A fitted model's guesses for real and hypothetical materials (not first-principles results)

[ML-r²SCAN] Y2GaBiO7 (Imma), at 300 kelvin: isotopically pure lattice thermal conductivity = 3.12 W/(m K)
[ML-r²SCAN] Cr6BC3 (P21/m), (10-1) surface: surface energy = 2.37 J/m2